ML-r2SCAN with HSE06 band edges predicts that an Al dopant on a Si site (AlSi) in Ti2Pt2SnSi (#6) (remark: further charges may be stable) has a (−1/0) acceptor level above the valence band of 0.01 eV.